# Learned estimates of DFT results for possibly hypothetical materials

Cl₄Cs₂Mg (space group I4/mmm) | ML-r2SCAN+U+rVV10 shifted to the HSE06 gap | index of refraction along c at a wavelength of 589 nm: 1.7
HfIn₂Pt₂ (space group Fddd) | ML-r²SCAN | predicted band gap with SOC: 0.0 eV
a-W-Mg-Al-O (cation ratio W:Mg:Al = 59:33:8) | ML-r2SCAN with HSE06's shift (remark: a learned potential made the glass; this method failed a lab check) | RI at 633 nm: 1.83
NiAl2O5 (space group P-1) | ML-r2SCAN with spin–orbit coupling | SOC-induced conduction-band spin splitting: 0 meV
V4SnC2Se (space group P2/m) | ML-r²SCAN | absorptive part of the interband relative permittivity at 2 eV: 17
KPdZnAs (space group Pmmm) | ML-r2SCAN+rVV10 | crystal binding energy relative to isolated atoms: 2.9 eV/atom
Hf₂InPt₂Sb (space group I-42d) | ML-r2SCAN with spin–orbit coupling | magnitude of the valence-band spin splitting: 5.4 meV
OSiTe (space group P2₁/c) | ML-r2SCAN+rVV10 and r2SCAN | electron polaron effective mass: 0.6 m_e
CrFrS₂ (space group R-3m) | ML-r²SCAN | hole effective mass along c: 4 m_e
Hf₂NdO₇Se₃Y₃ (space group P2₁2₁2₁) | ML-r²SCAN | highest lattice vibrational frequency: 732 cm-1
ErGa₅Nb₆ (space group R-3m) | ML-r²SCAN | CIELAB lightness: 78
Ce₂CuLaN₄ (space group Cmcm) | ML-HSE06 | predicted minimum direct band gap: 1.7 eV
La₆Ni₅Zn (space group Immm) | ML-r²SCAN | volume-specific absorption cross-section σ_abs/V of a small sphere in H₂O (400–700 nm): 15 μm²/μm³
TiZn₂ (space group Immm) | ML-r²SCAN | ε_2 at 633 nm: 17
C₁₃H₁₁ClAgP₃ (space group Cmc2₁) | ML-r2SCAN+rVV10 | CB1–CB2 separation: 0.0 eV
DyNiTa₂ (space group Cmcm) | ML-r²SCAN | A^U: 0.5